Output of a DFT surrogate for possibly hypothetical materials (not calculations).

We ran ML-HSE06 + SOC on the interface of AlAs0.1875Sb0.8125 with Al0.9375Ga0.0625Sb, (001) orientation, at the in-plane lattice constant of InAs (remark: this method failed a lab check) and found that its valence-band edge of AlAs0.1875Sb0.8125 above that of Al0.9375Ga0.0625Sb is -0.15 eV.